Surrogate-model predictions

1. Ti2N(111) grown on Cs2HgO2(110): estimated r2SCAN+rVV10 (remark: this method failed a lab check: work of separation) work of separation 3.2 J/m²
2. TaN(11-20) (P-62m) grown on Ta2C(01-11): estimated r2SCAN+rVV10 work of separation 3.8 J/m²
3. ThIr5(10-10) grown on Pt2Ge3(201): estimated r2SCAN+rVV10 work of separation 3.4 J/m²
4. Im-3m V(110) on R-3m Sr3V2O8(0001): estimated r2SCAN+rVV10 (remark: this method failed a lab check: work of separation) work of separation 1.3 J/m²
5. PrHg(110) grown on Ru(0001): estimated r2SCAN+rVV10 work of separation 3.3 J/m²
6. Y(0001) on top of PbWO4(101): estimated r2SCAN+rVV10 (remark: this method failed a lab check: a work of adhesion's change between two substrates) work of separation 2.1 J/m²
7. Ag(111) grown on PrBr3(10-10): estimated r2SCAN+rVV10 (remark: this method failed a lab check: work of separation) work of separation 0.4 J/m²
8. Pm-3m PrB6(111) on Pm-3m FeCo(110): estimated r2SCAN+rVV10 work of separation 3 J/m²
9. CaMg2As2(10-11) grown on LaAsTe(001): estimated r2SCAN+rVV10 work of separation 0.9 J/m²
10. LaS(100) grown on GdSb(100): estimated r2SCAN+rVV10 work of separation 1.3 J/m²
11. Co2FeGa(100) grown on SrTiO3(100): estimated r2SCAN+rVV10 (remark: this method failed a lab check: work of separation) work of separation 2.6 J/m²
12. Pnnm OsSb2(010) on Cc Cu2GeS3(010): estimated r2SCAN+rVV10 work of separation 1.3 J/m²
13. P6/mmm LaCu2(10-10) on Pbam Ca2SnO4(010): estimated r2SCAN+rVV10 (remark: this method failed a lab check: work of separation) work of separation 3 J/m²
14. Cmcm YGe(111) on Fm-3m MgO(100): estimated r2SCAN+rVV10 (remark: this method failed a lab check: work of separation) work of separation 0.7 J/m²
15. Pm-3m TbZn(111) on P6/mmm ScB2(10-11): estimated r2SCAN+rVV10 work of separation 2.6 J/m²
16. ScNi2(110) grown on CaZrO3(001): estimated r2SCAN+rVV10 (remark: this method failed a lab check: work of separation) work of separation 2.1 J/m²
17. MgF2(100) grown on ZnGa2O4(100): estimated r2SCAN+rVV10 work of separation 1 J/m²
18. TiIr3(100) grown on YSi(001): estimated r2SCAN+rVV10 work of separation 4 J/m²
19. Pb(111) grown on PtAs2(110): estimated r2SCAN+rVV10 (remark: this method failed a lab check: work of separation) work of separation 1.4 J/m²
20. Im-3m Mo(100) on Pmmn CuTe(001): estimated r2SCAN+rVV10 work of separation 2.3 J/m²
21. P4/mmm FePt(001) on P63/mmc RhTe(10-10): estimated r2SCAN+rVV10 work of separation 3 J/m²
22. Fm-3m Al(111) on P63/mmc MnSb(10-10): estimated r2SCAN+rVV10 work of separation 1.4 J/m²
23. Cmcm VB(111) on P6/mmm FeSn(20-21): estimated r2SCAN+rVV10 work of separation 3.2 J/m²
24. Pm-3m ScPd3(111) on P63/mmc Ta3AlC2(0001): estimated r2SCAN+rVV10 work of separation 4.4 J/m²